ML-r²SCAN predicts that ReNi23Si8 (P4/mmm, tetragonal) has an estimated bandgap of 0.00 eV.
ML-r²SCAN gives the (112) surface of LaScCo10 (Pmmm) a surface energy of 1.91 J m⁻².
ML-r2SCAN+rVV10 with HSE06 band edges predicts that a V2AlC(0001) contact to rhombohedral LaAlO3(0001), lattice match 3 (remark: this method failed a lab check) has an electron Schottky barrier of 1.13 eV.
ML-r²SCAN gives GdTlCr2O8 (C2/c) a lattice contribution to the thermal conductivity at 300 K (directional average, single isotope per element, r2SCAN + BTE) of 0.99 W/(m·K).
ML-HSE06 gives YScSe3 (Ibca, orthorhombic) an electronic part of the relative permittivity (εel) of 6.91.
ML-r2SCAN+rVV10 with HSE06 band edges predicts that ScAlN2(100) [wurtzite (11-20)] on a FeF2(101) substrate has a band offset VBM(film) − VBM(substrate) of -0.50 eV.
ML-r²SCAN predicts that the NbB/GaAs(110) metal-semiconductor junction has an interfacial energy of 1.52 J m⁻².
ML-r²SCAN predicts that Ra2CaO3 (P-3m1, trigonal) has a bulk modulus B0 of 77 GPa.
ML-r2SCAN+rVV10 gives KI(110) covered by Sb2Te3(0001) (remark: this method failed a lab check) a work of separation W_sep of 0.19 J m⁻².
an ML model of a dielectric-dependent hybrid + SOC predicts that the β-Al0.75In0.25GaO3/β-AlGaO3 interface on a (010) β-Al1.5Ga0.5O3 substrate (remark: this method failed a lab check) has a band offset CBM(second layer) − CBM(first layer) of 0.70 eV.
ML-r²SCAN gives VN (I41md, tetragonal) (at 300 K) a monoisotopic lattice thermal conductivity of 151 W/(m·K).
ML-r²SCAN predicts that Sc3Al5O12 (Ia-3d) has a bulk modulus B0 of 197 GPa.